Approximate values: calculated results with some random noise added.

Entry for a pair made of a zinc-for-gallium substitution and a silicon-for-gallium substitution in CuAu-type As2GaIn (an ordered alloy): approximate r2SCAN lowest energy found at a separation of 5.87 Å relative to the nearest-neighbor pair (charge state 0) = 0.00 eV.
Method: approximate r2SCAN; property: lowest energy found at a separation of 4.81 Å relative to the nearest-neighbor pair (charge state 0); structure: a pair made of a gallium-for-hafnium substitution and a fluorine-for-oxygen substitution in HfO4Zr (#7, an ordered alloy); value: about 0.36 eV.
Based on approximate r2SCAN, the lowest energy found at a separation of 3.61 Å relative to the nearest-neighbor pair (charge state +3) for a pair made of a phosphorus-for-silicon substitution and an oxygen-for-carbon substitution in 3C-CSi (#216) is estimated at about -0.84 eV.
Estimated lowest energy found at a separation of 3.23 Å relative to the nearest-neighbor pair (charge state +1) for As on N's site next to Si on Ga's site in wurtzite GaN (P63mc) (approximate r2SCAN): 0.2 eV.
Density functional theory with approximate r2SCAN puts the lowest energy found at a separation of 4.49 Å relative to the nearest-neighbor pair (charge state -1) for a vacancy of O next to a vacancy of Y in cubic Y2O3 (Ia-3) at 1.82 eV.
Q: What is the approximate r2SCAN lowest energy found at a separation of 5.67 Å relative to the nearest-neighbor pair (charge state +2) for a pair made of an aluminum-for-zinc substitution and an aluminum-for-zinc substitution in SeZn? A: 0.0 eV.
As for Al on Hf's site next to C on O's site in HfZrO4 (Pc, an ordered alloy), the lowest energy found at a separation of 4.43 Å relative to the nearest-neighbor pair (charge state -3) with approximate r2SCAN comes out at 0.0 eV.
At the approximate r2SCAN level, the lowest energy found at a separation of 4.54 Å relative to the nearest-neighbor pair (charge state +1) for a pair made of a phosphorus-for-nitrogen substitution and a carbon-for-gallium substitution in GaN (remark: C_Ga–P_N(+1) can rearrange into a lower defect; C_Ga–P_N can rearrange into a lower defect) is about 1.39 eV.
For the lowest energy found at a separation of 4.56 Å relative to the nearest-neighbor pair (charge state +3) of a pair made of a tin-for-zinc substitution and an aluminum-for-zinc substitution in OZn, approximate r2SCAN yields about -0.1 eV.
What does approximate r2SCAN give for the lowest energy found at a separation of 4.01 Å relative to the nearest-neighbor pair (charge state 0) of a pair made of a lattice vacancy and a lattice vacancy in Ge (remark: v_Ge–v_Ge(0) may not be converged)? about 1.20 eV.
The predicted lowest energy found at a separation of 4.98 Å relative to the nearest-neighbor pair (charge state -2) for a pair made of an oxygen vacancy defect and a hafnium vacancy defect in baddeleyite-type HfO2, using approximate r2SCAN, is 2.03 eV.
Turning to Ga on Zn's site next to Sn on Zn's site in wurtzite ZnO (P63mc), the approximate r2SCAN lowest energy found at a separation of 4.56 Å relative to the nearest-neighbor pair (charge state +3) amounts to about -0.27 eV.
